Machine-learning estimates for possibly hypothetical materials (not first-principles results)

formula; symmetry; system; functional; remark; result
Ba3Ti2VN6; P21/m; -; ML-DFT (PBEsol); -; shear modulus 37.7 GPa
Mg3FeNi3S3O4; C2/m; -; ML-hybrid DFT (HSE06); -; predicted band gap 1.83 eV
La3Al5S12; Ia-3d; -; ML-hybrid DFT (HSE06); -; electronic permittivity 5.46
In₀.₀₆₂₅Al₀.₉₃₇₅As₀.₅P₀.₅/GaAlP (Ga content 75%) heterostructure, pseudomorphic on InP(110); -; -; ML-HSE06 + spin-orbit coupling; this method failed a lab check; hole barrier from the first layer into the second -0.24 eV
Ir₃Ge₅; P2₁/c; paired Ir-on-Ge and Ge-on-Ir antisites, charge: 0; ML-DFT (r2SCAN); -; energy to exchange two nearby atoms 2.67 eV
YZnPO; R3̄m; N_O center; ML-DD-RSH-CAM; further charges may be stable; transition level above valence band (0/-1) 0.00 eV
Mn₂PdSi₃; Imm2; -; ML-DFT (r2SCAN); -; predicted band gap 0.00 eV
Tb4Cr2O9; P21/c; -; ML-DFT (r2SCAN); -; shear modulus 85 GPa
SiGe (Ge content 71.875%)/InGaP (In content 37.5%) heterostructure, pseudomorphic on GaAs(110); -; -; ML-HSE06 + spin-orbit coupling; this method failed a lab check; electron barrier from the first layer into the second 0.26 eV
PbVO₃Cl; Pnma; at T = 300 K; ML-r2SCAN+rVV10; -; isotopically pure lattice thermal conductivity 1.90 W/(m K)
As₄₇Se₂₆Ge₁₄S₁₃ glass; -; -; ML-DFT (r2SCAN); a learned potential made the glass; static dielectric constant 11.5
BaW2O6; Cmcm; -; ML-DFT (r2SCAN); -; resistivity at 300 K 27.2 μΩ cm